Learned estimates of DFT results for real and hypothetical materials:

ML-r²SCAN+rVV10 shifted to the HSE06 gap run on CoO5N2H5I in P-1 finished: efficiency of an ideal solar cell 0.5 μm thick by direct absorption = 0.0 %